# Properties predicted by machine learning for known or invented materials (not calculations)

We ran ML-HSE06 on ordered RbSr0.5Ba0.5As (P-4m2, no. 115) and found that its estimated band gap including spin-orbit coupling is 1.45 eV.
When RbCrV2O7 (P2/c, no. 13) is calculated with ML-r²SCAN+U, the estimated band gap including spin-orbit coupling is 1.89 eV.